Rough figures, taken from calculations and perturbed at random

monoclinic HfO2, Sn substituting for Hf next to interstitial N by approximate HSE06 (remark: Sn_Hf–N_i(+5) may not be converged) -> CBM-referenced depth of ε(+5/+3) 4.97 eV